Estimated by a model fitted to DFT

Q: What does surrogate r2SCAN+rVV10 give for Nb<sub>3</sub>Te (110) on top of CuGaS<sub>2</sub> (110) (remark: this method failed a lab check: work of separation)?
A: The work of separation is 3.08 J/m^2.

Q: What does surrogate r2SCAN+rVV10 give for Pnma HfSi(110) on P-4m2 Si3Ge(112) [diamond structure (110)] (remark: this method failed a lab check: work of separation)?
A: The work of separation is 2.58 J/m^2.

Q: What does surrogate r2SCAN+rVV10 give for Fm-3m ScB12(100) on 4H SiC(11-20) (remark: this method failed a lab check: work of separation)?
A: The work of separation is 3.74 J/m^2.

Q: What does surrogate r2SCAN+rVV10 give for Zn (0001) on top of hexagonal CdSe (0001)B (remark: this method failed a lab check: work of separation)?
A: The work of separation is 0.79 J/m^2.